Estimated by a model fitted to DFT

{"formula": "I-42d zinc tin arsenide (110)/I-42d cadmium tin arsenide (110) interface", "xc": "surrogate r2SCAN+rVV10", "separation work [J/m^2]": 1.46}